Surrogate-model predictions

formula & theory & W_sep [J m-2] \\
\hline
Ti₂InN(0001) [P6₃/mmc] on a LaRh₂(100) [Fd3̄m] substrate & ML-predicted r2SCAN+rVV10 & 4.14 \\